Machine-learning estimates, not calculations

Calculations on Fe substituting Hf and migrating via a Hf vacancy carrying total charge -5 in HfO2 (Pca21) (polar orthorhombic) with surrogate r2SCAN yield a migration barrier of 2.31 eV.
With estimated r2SCAN, we obtain for the +5 state of As atom at an interstitial site in InGaZnO4 (P2/m) (ordered crystalline) a migration barrier of 2.1 eV.
Calculations on As(i) in the +5 charge state in rhombohedral YOF with estimated r2SCAN yield an activation energy for migration of 2.53 eV.
With ML-predicted HSE06, we obtain for P_i, q = +3 in Al2O3 (corundum) a rate-limiting migration barrier of 2.88 eV.
With ML-predicted HSE06, we obtain for interstitially diffusing Cu with charge +2 in GaN (wurtzite) a migration energy of 0.83 eV.
Calculations on substitutional N on the O sublattice diffusing with a O vacancy in the -1 charge state in ZnO (P63mc) (wurtzite) with estimated r2SCAN yield a migration barrier of 2.77 eV.
With ML-estimated r2SCAN, we obtain for the +6 state of W atom at an interstitial site in garnet Y3Al5O12 a migration barrier of 1.83 eV.
With ML-HSE06, we obtain for Y_C + V_C complex in the +1 charge state in SiC (4H) a hopping barrier for long-range diffusion of 5.8 eV.
Calculations on interstitial Pt in charge state 0 in Sc2O3 (bixbyite) with surrogate r2SCAN yield a migration barrier of 1.47 eV.
With surrogate r2SCAN, we obtain for interstitial Pd atoms in the +1 charge state in orthorhombic YF3 a migration barrier of 1.3 eV.
Calculations on N-site Cl with an adjacent N vacancy with charge +3 in orthorhombic Si2N2O with surrogate r2SCAN yield a hopping barrier for long-range diffusion of 4.41 eV.
With estimated r2SCAN, we obtain for the Si interstitial with charge -2 in zinc-blende ZnTe a long-range migration barrier of 0.74 eV.
Calculations on substitutional F on the Se sublattice diffusing with a Se vacancy with charge -1 in ZnSe (F-43m) (zinc-blende) with surrogate r2SCAN yield a long-range migration barrier of 2.29 eV.
Calculations on Se atom at an interstitial site carrying total charge +2 in rhombohedral LiTaO3 with ML-predicted r2SCAN yield a migration barrier of 1.58 eV.
Calculations on the +5 state of interstitial As in ZrO2 (tetragonal) with surrogate r2SCAN yield a migration energy of 2.67 eV.
With surrogate r2SCAN, we obtain for Be_int with charge +2 in bulk 2H-WSe2 a migration enthalpy of 0.79 eV.
With estimated HSE06, we obtain for P_i(-1) in WS2 (bulk 2H) a kinetic barrier to long-range diffusion of 1.07 eV.
With ML-r2SCAN, we obtain for phosphorus hopping via vacancies in TiO2 (P42/mnm) (rutile, on O's site, paired with a vacancy of O, charge +1) a migration barrier of 1.7 eV.
With surrogate r2SCAN, we obtain for migration of interstitial F in Ge (Fd-3m) (diamond-cubic, charge +1) a migration barrier of 1.16 eV.
With ML-predicted r2SCAN, we obtain for interstitial Ge atoms with charge +2 in AlN (wurtzite) a diffusion barrier of 1.05 eV.
Calculations on vacancy-assisted F on C sites (with V_C) carrying total charge +1 in C (Fd-3m) (diamond-cubic) with estimated r2SCAN yield a migration barrier of 6.58 eV.
Calculations on Br on the O site paired with a O vacancy carrying total charge +3 in GeO2 (P42/mnm) (rutile) with estimated r2SCAN yield an activation energy for migration of 2.72 eV.
With ML-HSE06, we obtain for Se atom at an interstitial site [-2] in zinc-blende ZnS a migration barrier of 1 eV.
With ML-HSE06, we obtain for the 0 state of Sb on interstitial sites in Si3N4 (β-phase) an activation energy for migration of 0.25 eV.